Estimates for ideal, clean interfaces

{"formula": "SnWO4(010) [Pnna]/Ta2O5(100) [C2/c]", "xc": "ML-r²SCAN+rVV10", "work per unit area to separate the interface into two free surfaces [J/m2]": 0.55}
{"formula": "NbO(110) [Pm-3m]/MgGeP2(100) [I-42d]", "xc": "ML-r²SCAN+rVV10", "remark": "this method failed a lab check: work of separation", "work per unit area to separate the interface into two free surfaces [J/m2]": 1.9}
{"formula": "PdSe(001) [P4_2/mbc]/GdTaO4(001) [P2/c]", "xc": "ML-r²SCAN+rVV10", "work per unit area to separate the interface into two free surfaces [J/m2]": 0.54}
{"formula": "P63/mmc Pr(0001) on Pnma IrSi(101)", "xc": "ML-r²SCAN+rVV10", "work per unit area to separate the interface into two free surfaces [J/m2]": 3.32}
{"formula": "Dy(0001) [P6_3/mmc]/CoGe(001) [C2/m]", "xc": "ML-r²SCAN+rVV10", "work per unit area to separate the interface into two free surfaces [J/m2]": 3.79}
{"formula": "In6WO12(11-20) [R-3]/CaGe2O5(010) [P-1]", "xc": "ML-r²SCAN+rVV10", "work per unit area to separate the interface into two free surfaces [J/m2]": 0.81}
{"formula": "Pm-3m ScPt3(111) on Fm-3m Al(110)", "xc": "ML-r²SCAN+rVV10", "work per unit area to separate the interface into two free surfaces [J/m2]": 3.49}
{"formula": "F-43m CdS(110) on P63/mmc InSe(0001)", "xc": "ML-r²SCAN+rVV10", "work per unit area to separate the interface into two free surfaces [J/m2]": 0.22}
{"formula": "Fm-3m LaSb(100) on Fd-3m YIr2(111)", "xc": "ML-r²SCAN+rVV10", "work per unit area to separate the interface into two free surfaces [J/m2]": 2.19}
{"formula": "LaAlO3(11-20) [R-3c]/BiVO4(010) [Pbcn]", "xc": "ML-r²SCAN+rVV10", "work per unit area to separate the interface into two free surfaces [J/m2]": 1.02}
{"formula": "Ta5B6(010) [Cmmm]/MgCN2(01-12) [R-3m]", "xc": "ML-r²SCAN+rVV10", "remark": "this method failed a lab check: work of separation", "work per unit area to separate the interface into two free surfaces [J/m2]": 1.12}
{"formula": "Pnma CaH2(001) on I41/amd GdVO4(110)", "xc": "ML-r²SCAN+rVV10", "work per unit area to separate the interface into two free surfaces [J/m2]": 0.81}
{"formula": "BeO2H2(001) [P2_12_12_1]/Na4OI2(001) [I4/mmm]", "xc": "ML-r²SCAN+rVV10", "work per unit area to separate the interface into two free surfaces [J/m2]": 0.47}
{"formula": "P6/mmm TiB2(0001) on Pmn21 Cu2MgSiS4(010)", "xc": "ML-r²SCAN+rVV10", "remark": "this method failed a lab check: work of separation", "work per unit area to separate the interface into two free surfaces [J/m2]": 2.78}
{"formula": "Imma Zn2SnO4(001) [spinel (100)] on Ima2 Sr2In2O5(100)", "xc": "ML-r²SCAN+rVV10", "work per unit area to separate the interface into two free surfaces [J/m2]": 2.63}
{"formula": "Ta5B6(010) [Cmmm]/ZrGe2(021) [Cmcm]", "xc": "ML-r²SCAN+rVV10", "work per unit area to separate the interface into two free surfaces [J/m2]": 3.2}
{"formula": "Au(111) [Fm-3m]/Ti(10-10) [P6_3/mmc]", "xc": "ML-r²SCAN+rVV10", "work per unit area to separate the interface into two free surfaces [J/m2]": 4.05}
{"formula": "Ni3N(11-21) [P6_322]/Ca2Sn(001) [Pnma]", "xc": "ML-r²SCAN+rVV10", "remark": "this method failed a lab check: work of separation", "work per unit area to separate the interface into two free surfaces [J/m2]": 2.25}
{"formula": "Pd13Te3(100) [Fd-3m]/Co(111) [Fm-3m]", "xc": "ML-r²SCAN+rVV10", "work per unit area to separate the interface into two free surfaces [J/m2]": 3.06}
{"formula": "Nb2B3(010) [Cmcm]/MoS2(0001) [P6_3/mmc]", "xc": "ML-r²SCAN+rVV10", "remark": "this method failed a lab check: work of separation", "work per unit area to separate the interface into two free surfaces [J/m2]": 1.6}
{"formula": "Sb(0001) bonded to CrB-type TaB(101)", "xc": "ML-r²SCAN+rVV10", "remark": "this method has passed no lab check, and failed one on pairs that react", "reversible work per unit area to separate the interface into two free surfaces [J/m2]": 1.55}
{"formula": "TmOI(001) [P4/nmm]/CoAsS(010) [Pca2_1]", "xc": "ML-r²SCAN+rVV10", "work per unit area to separate the interface into two free surfaces [J/m2]": 0.53}
{"formula": "P63/mmc MoS2(0001) on I-42m Cu2CdSiTe4(103)", "xc": "ML-r²SCAN+rVV10", "work per unit area to separate the interface into two free surfaces [J/m2]": 0.27}
{"formula": "YbSi2(11-20) [P6/mmm]/CaBr2(100) [Pnnm]", "xc": "ML-r²SCAN+rVV10", "remark": "this method failed a lab check: work of separation", "work per unit area to separate the interface into two free surfaces [J/m2]": 0.51}
{"formula": "MgAl2O4(100) [Fd-3m]/Cu2CdGeSe4(001) [I-42m]", "xc": "ML-r²SCAN+rVV10", "work per unit area to separate the interface into two free surfaces [J/m2]": 0.87}
{"formula": "Cu(111) bonded to fluorite-type PbF2(111)", "xc": "ML-r²SCAN+rVV10", "remark": "this method failed a lab check: a work of adhesion's change between two substrates", "reversible work per unit area to separate the interface into two free surfaces [J/m2]": 0.69}
{"formula": "TiSi(001) [Pnma]/Hf2S(10-10) [P6_3/mmc]", "xc": "ML-r²SCAN+rVV10", "work per unit area to separate the interface into two free surfaces [J/m2]": 2.25}
{"formula": "Al(100) [Fm-3m]/Sr(10-10) [P6_3/mmc]", "xc": "ML-r²SCAN+rVV10", "work per unit area to separate the interface into two free surfaces [J/m2]": 1.5}
{"formula": "Nb5Se4(110) [I4/m]/Ir2Si(100) [Pnma]", "xc": "ML-r²SCAN+rVV10", "work per unit area to separate the interface into two free surfaces [J/m2]": 2.61}
{"formula": "W(110) [Im-3m]/Ge(100) [Fd-3m]", "xc": "ML-r²SCAN+rVV10", "remark": "this method failed a lab check: work of separation", "work per unit area to separate the interface into two free surfaces [J/m2]": 2.78}
{"formula": "MnAs(10-10) [P6_3/mmc]/MgB4(100) [Pnma]", "xc": "ML-r²SCAN+rVV10", "remark": "this method failed a lab check: work of separation", "work per unit area to separate the interface into two free surfaces [J/m2]": 1.07}
{"formula": "BaNb4O6(100) [P4/mmm]/ScSb(100) [Fm-3m]", "xc": "ML-r²SCAN+rVV10", "work per unit area to separate the interface into two free surfaces [J/m2]": 2.41}